# Predictions of a model fitted to DFT for real and hypothetical materials

lithium lutetium silicate (space group #62) was studied in ML-r2SCAN shifted to the HSE06 gap, where its predicted energy difference ΔE (absorption onset minus band gap) equals 0.48 eV.

Sr2MgWN4 (strontium magnesium tungsten nitride) (space group #31) was studied in ML-r2SCAN shifted to the HSE06 gap, where its predicted energy difference ΔE (absorption onset minus band gap) equals 0.36 eV.

Within ML-r2SCAN shifted to the HSE06 gap, Mg4ZnGe2PtO11 (space group #9) is found to have a predicted energy difference ΔE (absorption onset minus band gap) of 0.28 eV.

Within ML-r2SCAN+U shifted to the HSE06 gap, MnPtCl6 (space group R-3) is found to have a predicted energy difference ΔE (absorption onset minus band gap) of 0.09 eV.

Within ML-r2SCAN+U shifted to the HSE06 gap, BaNi(SeO3)2 (space group #15) is found to have a predicted energy difference ΔE (absorption onset minus band gap) of 0.08 eV.

BaNiMoF7 (barium nickel molybdenum fluoride) (space group #14) was studied in ML-r2SCAN+U shifted to the HSE06 gap, where its predicted energy difference ΔE (absorption onset minus band gap) equals 0.18 eV.

Rb6Ba3Ag3Sb2P3 (space group #1) was studied in ML-r2SCAN+rVV10 shifted to the HSE06 gap, where its predicted energy difference ΔE (absorption onset minus band gap) equals 0.30 eV.

Within ML-r2SCAN shifted to the HSE06 gap, Ba7Re4O19 (barium rhenium oxide) (space group #41) is found to have a predicted energy difference ΔE (absorption onset minus band gap) of 0.07 eV.